Crystal & Space group & System & Functional & Remark & Result \\
\hline
non-crystalline niobium-arsenic-tellurium-selenium (17 at.% Nb, 35 at.% As, 21 at.% Te and 27 at.% Se) & - & - & ML-r2SCAN with HSE06's shift & a learned potential made the glass; this method failed a lab check & estimated Tauc-plot optical bandgap 1.13 eV \\
K$_{3}$OI & Pm$\bar{3}$m & - & ML-r²SCAN & - & incompressibility 21.2 GPa \\
Ni$_{3}$Ru$_{2}$V(PO$_{4}$)$_{6}$ & R3 & - & ML-r2SCAN+U & - & effective mass (holes) 10.7 m_0 \\
BaSr2Si3O9 & P-1 & - & ML-r²SCAN & - & estimated band gap E$_{g}$ 5.30 eV \\
Pt & Fm-3m & dilute Cr solute & ML-r²SCAN & - & enthalpy of solution from the pure element -1.54 eV \\
Ca2LaRuO6 & P-1 & - & ML-r²SCAN & - & m$_{e}$* 1.86 m_0 \\
Ti$_{6}$Ir$_{5}$Pt & C2/m & - & ML-r²SCAN & - & incompressibility 236 GPa \\
Fddd RuAl2(101) on Pa-3 PtP2(110) & - & - & ML-r2SCAN+rVV10 with HSE06 band edges & - & valence-band offset (RuAl$_{2}$ minus PtP$_{2}$) 0.99 eV \\
Mg$_{3}$P$_{2}$ & I$\bar{4}$2d & - & ML-r2SCAN+rVV10 & without LO-TO splitting & highest Γ-point phonon frequency 391 cm^-1 \\
non-crystalline indium-germanium-selenium (65 at.% In, 5 at.% Ge and 30 at.% Se) & - & - & ML-r²SCAN & a learned potential made the glass & static dielectric constant 29.7 \\
rhombohedral KLaO$_{2}$(10$\bar{1}$4)/orthorhombic RuAs$_{2}$(010), coincidence cell 2 & - & - & ML-r2SCAN+rVV10 with HSE06 band edges & - & valence-band offset (KLaO$_{2}$ minus RuAs$_{2}$) -0.42 eV \\
Cs2Ag2NpTe4 & C2/m & - & ML-HSE06 & - & estimated band gap E$_{g}$ 0.79 eV \\
AuRh gate electrode on a-HfO$_{2}$ & - & - & ML-r²SCAN & a learned potential made the glass & unrelaxed work of separation 0.89 J/m² \\
Na$_{2}$MgSnSe$_{4}$ & I$\bar{4}$2m & - & ML-HSE06 with spin-orbit coupling & - & estimated band gap E$_{g}$ 2.39 eV \\
ZnO(0001) contacted by Ti$_{3}$Pd$_{5}$ & - & - & ML-r2SCAN with HSE06 band edges & this method failed a lab check & Φ$_{Bn}$ -0.73 eV \\
monoclinic Y$_{2}$GeO$_{5}$(10$\bar{1}$) contacted by cubic HfC(100) & - & - & ML-r2SCAN+rVV10 with HSE06 band edges & this method failed a lab check & Φ$_{Bn}$ 1.89 eV \\
Cmcm NiB(010) on Cmc21 Zn2PN3(100) & - & - & ML-r2SCAN+rVV10 with HSE06 band edges & this method failed a lab check & Φ$_{Bn}$ 2.51 eV \\
monolayer α-In2Se3 (tetrahedral In down) on MoSi2(110) & - & - & ML-r2SCAN+rVV10 with HSE06 band edges & this method failed a lab check & Φ$_{Bn}$ 0.15 eV \\
Al(111) on ZrO2(−111) (baddeleyite structure) & - & - & ML-r2SCAN+rVV10 & this method failed a lab check & ideal work of separation (W$_{sep}$) 1.10 J/m² \\
Er$_{6}$MnTe$_{2}$ & Amm2 & - & ML-r2SCAN+rVV10 & - & E$_{f}$ -0.70 eV per atom \\
MgHgSe2 & P3m1 & Zn on Mg's site, in the growth that favours it most & ML-r2SCAN+rVV10 with HSE06 band edges & further charges may be stable & formation energy (E$_{F}$ = E$_{g}$/2) 0.02 eV \\
Ge(001) contacted by YSi & - & - & ML-r2SCAN with HSE06 band edges & this method failed a lab check & Φ$_{Bn}$ 0.38 eV \\
Ag$_{2}$CdSiTeSe$_{3}$ & Cm & Ba substituting for Ag & ML-HSE06 & further charges may be stable & charge-state transition level (1+/0) referenced to the VBM 1.19 eV \\
ZnCrF$_{6}$ & R$\bar{3}$ & (10$\bar{1}$1) face, from the bulk band edges & ML-HSE06 & - & valence band maximum below the vacuum level 10.53 eV \\